Estimates, from a fitted model

# ML-estimated band gap [eV]; ML-estimated melting point T_m [kelvin]; ML-estimated modulus of rigidity [gigapascals]; ML-estimated atomic volume [Å³]; ML-estimated Debye temperature [K]
Cs2AgBiBr0.47I5.53 1.89 800 8.0 42.8 120
Mn2SiS3.99Te0.01 2.89 1400 29.4 20.0 340
Rb2ErCu3S4 2.15 1300 25.6 21.7 250
CdGa0.2In1.8S4 2.41 1300 24.1 22.5 250
K2.8Na0.2Zn2F7 7.46 1000 27.6 14.38 390
SrSm2Ti3O10 3.34 2000 87 12.29 520
EuGdAgSe3 [Pnma] 1.72 1500 24.6 25.6 200
K2Au2F3 [C2/c] 2.46 770 12.1 19.62 170